ML-r2SCAN+U predicts that Ca2YMo4Rh2O18 [P21] (remark: without LO-TO splitting) has a highest zone-center phonon of 910 cm-1.

ML-DFT (r2SCAN) predicts that La5IrIn2 [Pbam] (remark: without LO-TO splitting) has a highest zone-center phonon of 143 cm-1.

ML-r2SCAN+rVV10 gives InK$_{3}$Cl$_{6}$ [P2$_{1}$/c] (remark: without LO-TO splitting) a highest zone-center phonon of 279 cm-1.

ML-r2SCANh predicts that YAsS$_{3}$ [Pna2$_{1}$] (remark: without LO-TO splitting) has a highest zone-center phonon of 367 cm-1.

ML-r2SCANh predicts that Rb5CePuO8 [C2/m] (remark: without LO-TO splitting) has a highest zone-center phonon of 687 cm-1.

ML-DFT (r2SCAN) gives Ba4KInO6 [Cmcm] (remark: without LO-TO splitting) a highest zone-center phonon of 522 cm-1.

ML-r2SCAN+rVV10 gives SnSc$_{2}$Se$_{5}$ [C2/m] (remark: without LO-TO splitting) a highest zone-center phonon of 285 cm-1.

ML-r2SCAN+U gives SrRb$_{2}$O$_{3}$ [Imma] (remark: without LO-TO splitting) a highest zone-center phonon of 729 cm-1.